Compound  Symmetry  Functional  Electron effective mass m* [m_e]
C<sub>4</sub>H<sub>14</sub>F<sub>4</sub>N<sub>2</sub>Si  P2<sub>1</sub>/c, monoclinic  ML-r2SCAN+rVV10  1.0